Machine-learning estimates, not calculations

We ran surrogate HSE on a Mo–Li defect pair (MoGa–LiGa) in monoclinic Ga2O3 (remark: shallow levels aren't counted) and found that its E_c − ε(+2/+1) is 3.39 eV.

When a Te–I defect pair (TeN–IN) in GaN is calculated with ML-HSE, the binding energy for p-type limit, E_F = E_v (isolated defects minus complex) is -0.85 eV.